Properties predicted by machine learning for known or invented materials (not first-principles results).

Calculations on NbO(AsO4) [P4/n] with ML-DFT (r2SCAN) yield an ionic dielectric constant ε_ion of 10. Calculations on ZnH2C4S4 [C2/c] with ML-DFT (r2SCAN) yield a stiffness matrix element C12 of 9 GPa. Calculations on InZn3Sr2Sb4 [I-42m, no. 121] with ML-DFT (r2SCAN) yield an estimated energy gap including spin-orbit interaction of 0.0 eV. With ML-DFT (r2SCAN), we obtain for Nb9Sc2GeP4S9 [C2/m, no. 12] a stiffness matrix element C12 of 59 GPa. With ML-DFT (r2SCAN), we obtain for Zn3CuLa2Si4 [P-4m2, no. 115] an interband ε_2 at 0.75 eV of 34. With ML-DFT (r2SCAN), we obtain for Li4Al3Ge3O12Br [P-43n] an estimated volume deformation potential of the band gap a_V of -4.2 eV. With ML-DFT (r2SCAN), we obtain for Ta3Si2Ir3Pd2 [Imma, no. 74] a D(E_F) of 0.43 per eV per atom. With ML-r2SCAN shifted to the HSE06 gap, we obtain for MgCu4O5 [I4/m, no. 87] a double refraction for 589 nm light of 0.8. With ML-DFT (r2SCAN), we obtain for LaAl3B4O12 [R32, no. 155] (T/K = 300) a lattice thermal conductivity along [001] of 10 W m⁻¹ K⁻¹. With ML-DFT (r2SCAN), we obtain for Sr2Cu(NbO4)2 [C2/m] a Young's modulus (Y) of 119 GPa. With ML-r2SCAN+rVV10, we obtain for Fm-3m MnSe(100) on P-43m Cu3VSe4(110) a shortest interfacial contact distance of 2.4 angstrom. With ML-DFT (r2SCAN), we obtain for GaNdSr6O17 [P-1, no. 2] a normal-incidence reflectance below the band gap of 0.08.